# Predictions of a model fitted to DFT for materials that may not exist (not simulated directly)

Al9 Ga6 S30 Sm5 [P-1, no. 2], T/K = 300
functional: ML-r2SCAN
median velocity of the phonons responsible for heat conduction: 2.36 km/s

BaSr2CaSb2O [I4mm], at 300 K
functional: ML-r2SCAN+rVV10
median velocity of the phonons responsible for heat conduction: 2.11 km/s

Cu1 In1 Mo2 O8 [C2/c, no. 15], T/K = 300
functional: ML-r2SCAN
median velocity of the phonons responsible for heat conduction: 2.66 km/s

Ga1 N3 Sr3 [Pmna, no. 53], T/K = 300
functional: ML-r2SCAN
median velocity of the phonons responsible for heat conduction: 2.54 km/s

Gd2TiO5 [Pnma], at 300 K
functional: ML-r2SCAN
median velocity of the phonons responsible for heat conduction: 2.86 km/s

copper aluminate (CuAl2O4) [Pbcm, no. 57], T/K = 300
functional: ML-r2SCAN
median velocity of the phonons responsible for heat conduction: 4.44 km/s

Ba3 O2 Se1 [Immm, no. 71], T/K = 300
functional: ML-r2SCAN+rVV10
median velocity of the phonons responsible for heat conduction: 1.98 km/s

Cr2 Se6 Zn1 Zr1 [Pm, no. 6], T/K = 300
functional: ML-r2SCAN+rVV10
median velocity of the phonons responsible for heat conduction: 2.14 km/s

Ba2Sr6Ti2RhO14 [Pna21], at 300 K
functional: ML-r2SCAN
median velocity of the phonons responsible for heat conduction: 2.69 km/s

Be1 Cu2 Ge1 S3 Se1 [Cm, no. 8], T/K = 300
functional: ML-r2SCAN
median velocity of the phonons responsible for heat conduction: 2.85 km/s

Al2 Be1 Se2 Te2 [P1, no. 1], T/K = 300
functional: ML-r2SCAN+rVV10
median velocity of the phonons responsible for heat conduction: 2.27 km/s

C2H4O2N2 [P21/c], at 300 K
functional: ML-r2SCAN+rVV10
median velocity of the phonons responsible for heat conduction: 2.93 km/s

BaCo2GeTe2S6O6 [Cc], at 300 K
functional: ML-r2SCAN+U
median velocity of the phonons responsible for heat conduction: 1.87 km/s

Bi2 Fe1 Hf2 Pt1 [I-42d, no. 122], T/K = 300
functional: ML-r2SCAN
median velocity of the phonons responsible for heat conduction: 1.94 km/s

Hg1 Se4 Zn3 [P-43m, no. 215], T/K = 300
functional: ML-r2SCAN
median velocity of the phonons responsible for heat conduction: 1.74 km/s

Ag1 Cs1 Hg1 Se2 [Cmme, no. 67], T/K = 300
functional: ML-r2SCAN+rVV10
median velocity of the phonons responsible for heat conduction: 1.085 km/s

LiSr2AlSe4 [I-42m], at 300 K
functional: ML-r2SCAN+rVV10
median velocity of the phonons responsible for heat conduction: 2.00 km/s

Na2Se·5H2O [Cmcm], at 300 K
functional: ML-r2SCAN
median velocity of the phonons responsible for heat conduction: 2.39 km/s

Br2 C1 Y2 [R-3m, no. 166], T/K = 300
functional: ML-r2SCAN+rVV10
median velocity of the phonons responsible for heat conduction: 2.48 km/s

Mn2 O6 Sr3 [I4/mmm, no. 139], T/K = 300
functional: ML-r2SCAN+U
median velocity of the phonons responsible for heat conduction: 3.44 km/s

Be3 Se4 Zn1 [P3m1, no. 156], T/K = 300
functional: ML-r2SCAN
median velocity of the phonons responsible for heat conduction: 2.57 km/s

Mo1 O6 Rh1 Sb1 [P-1, no. 2], T/K = 300
functional: ML-r2SCAN
median velocity of the phonons responsible for heat conduction: 2.97 km/s

O4 Sr1 Zn3 [P3m1, no. 156], T/K = 300
functional: ML-r2SCAN
median velocity of the phonons responsible for heat conduction: 2.36 km/s

Be1 O2 Zn1 [Pna2_1, no. 33], T/K = 300
functional: ML-r2SCAN+rVV10
median velocity of the phonons responsible for heat conduction: 3.81 km/s

Ca6 Ce2 N10 Ni3 Ra2 [I4/mmm, no. 139], T/K = 300
functional: ML-r2SCAN
median velocity of the phonons responsible for heat conduction: 2.50 km/s

Ga1 In1 Mg1 S4 [I-4, no. 82], T/K = 300
functional: ML-r2SCAN
median velocity of the phonons responsible for heat conduction: 2.41 km/s

I1 O3 Se1 Sm1 [Pnma, no. 62], T/K = 300
functional: ML-r2SCAN
median velocity of the phonons responsible for heat conduction: 1.77 km/s

Nb6 O11 V3 [P-3m1, no. 164], T/K = 300
functional: ML-r2SCAN+U
median velocity of the phonons responsible for heat conduction: 3.76 km/s

O20 Pb1 Si9 [I-4, no. 82], T/K = 300
functional: ML-r2SCAN
median velocity of the phonons responsible for heat conduction: 2.24 km/s

Bi2 Fe1 Ni2 Zr1 [I-42d, no. 122], T/K = 300
functional: ML-r2SCAN
median velocity of the phonons responsible for heat conduction: 2.19 km/s

Ga1 N6 Ta3 [P1, no. 1], T/K = 300
functional: ML-r2SCAN
median velocity of the phonons responsible for heat conduction: 2.91 km/s

ZnBeSi2P4 [I-4], at 300 K
functional: ML-r2SCAN
median velocity of the phonons responsible for heat conduction: 4.08 km/s